Machine-learning estimates for materials that may not exist (not calculations).

crystal, space group, functional, imaginary part of the dielectric constant due to interband transitions at 0.75 eV
Mg3Ir3Ga2, "Immm, #71", ML-r2SCAN meta-GGA, 36
MgFeCu2, "P1, #1", ML-r2SCAN meta-GGA, 51
AcSb4Rh2Au2, "Imm2, #44", ML-r2SCAN meta-GGA, 39
CaPdGa11, "C2/m, #12", ML-r2SCAN meta-GGA, 118